Surrogate-model predictions for known or invented materials:

| compound | symmetry | case | method | remark | result |
|---|---|---|---|---|---|
| MgAlCoPd8 | Immm | - | ML-r2SCAN | - | estimated bandgap energy 0.00 eV |
| amorphous (MgO)₀.₅₀₃(Al₂O₃)₀.₁₆₂(SiO₂)₀.₂₉₉(Ta₂O₅)₀.₀₃₆ | - | - | ML-HSE06 | a learned potential made the glass | estimated bandgap with tail states 5.27 eV |
| tetragonal O₂Sn | P4₂/mnm, tetragonal | Liᵢ center | ML-HSE06 | further charges may be stable | donor level (+1/0) above E_v 2.85 eV |
| NdBr2F | Pm | (10-2) surface | ML-r2SCAN+rVV10 | - | surface energy 0.29 J/m2 |